RbC₂O₂ (space group C2/m, No. 12) | ML-HSE06 | predicted Eg 3.87 eV
cesium aluminum bismuth telluride CsAl₈BiTe₈ (space group Pmma, No. 51) | ML-HSE06 | predicted Eg 1.42 eV
MgScTiS4 (space group Imma) | ML-HSE06 | predicted Eg 1.62 eV
mercury molybdenum selenide Hg₃Mo₈Se₁₆ (space group R3m, No. 160) | ML-HSE06+D3 | predicted Eg 1.27 eV
BaSi₂P₂ (space group P4₂mc, No. 105) | ML-HSE06 | predicted Eg 1.28 eV
cesium bismuth scandium sulfide Cs₃Bi₂ScS₆ (space group C2/m, No. 12) | ML-HSE06 | predicted Eg 2.59 eV
chromium magnesium oxide CrMg₂O₄ (space group I4₁/a, No. 88) | ML-GW (G₀W₀@r2SCAN) | predicted Eg 2.11 eV
potassium silver hafnium sulfide KAgHfS₃ (space group Cmcm, No. 63) | ML-HSE06 | predicted Eg 1.93 eV
BiY₅Te₃Se (space group P4/nmm, No. 129) | ML-HSE06 | predicted Eg 0.00 eV
La5O4(SO3)2Cl3 (space group C2/m) | ML-HSE06 | predicted Eg 5.41 eV
NiCrO₄·H₂O (space group C2/c, No. 15) | ML-HSE06 | predicted Eg 3.30 eV
Sc₅NS₄ (space group I4/mmm, No. 139) | ML-HSE06 | predicted Eg 0.00 eV
barium tantalum fluoride Ba₃TaF₁₁ (space group Cmcm, No. 63) | ML-HSE06 | predicted Eg 7.23 eV
potassium rubidium lithium oxide K₄Rb₂Li₁₄O₇ (space group P2₁/m, No. 11) | ML-HSE06 | predicted Eg 0.00 eV
ZnAsF₇ (space group Imma, No. 74) | ML-HSE06 | predicted Eg 6.13 eV
Ba2Ag8S7 (space group Pmn21) | ML-HSE06 | predicted Eg 1.44 eV
stannite CoCu₂GeS₄ | ML-HSE06 | predicted Eg 1.85 eV
MgSn4Te5 (space group I4/m) | ML-HSE06 | predicted Eg 0.31 eV
cesium lithium iridium hydride Cs₂LiIrH₆ (space group P3̄m1, No. 164) | ML-HSE06 | predicted Eg 4.59 eV
WNa₅SbSe₈ (space group I4̄m2, No. 119) | ML-HSE06 | predicted Eg 1.84 eV
RbScPo2 (space group Pbcm) | ML-HSE06 | predicted Eg 1.34 eV
silver telluride Ag₁₀Te (space group Cmcm, No. 63) | ML-HSE06 | predicted Eg 0.00 eV
barium gallium tin sulfide Ba₂GaSnS₅ (space group Cmc2₁, No. 36) | ML-HSE06 | predicted Eg 0.00 eV
CsK2AgS2 (space group Pnnm) | ML-HSE06 | predicted Eg 3.19 eV
Fe₃TeNb₂P₆O₂₄ (space group P1, No. 1) | ML-HSE06 | predicted Eg 1.14 eV
Rb3Cu9Si2Te10 (space group P21/c) | ML-DD-r2SCANH with spin-orbit coupling | predicted Eg 1.48 eV
Ni₄SiP₃ (space group Pm, No. 6) | ML-HSE06 | predicted Eg 0.00 eV
Zr₃O₃N₂ (space group C2/m, No. 12) | ML-HSE06 | predicted Eg 3.83 eV
CrScSbP₂ (space group P4/mmm, No. 123) | ML-HSE06 | predicted Eg 0.00 eV
ordered CsSn₀.₅Si₀.₅Te₂ (space group P2₁/c, No. 14) | ML-HSE06 | predicted Eg 2.10 eV
barium cerium uranium sulfide Ba₂CeUS₆ (space group P2₁/c, No. 14) | ML-GW (G₀W₀@HSE06) | predicted Eg 2.19 eV
Mg₃TeO₆ (space group P2₁/c, No. 14) | ML-evGW0 | predicted Eg 6.66 eV